Properties predicted by machine learning for possibly hypothetical materials:

Calculations on BP3N6 [P2_1/m] with ML-r2SCAN shifted to the HSE06 gap yield an ideal PCE at 0.5 μm absorber thickness (direct transitions only) of 0.1 %.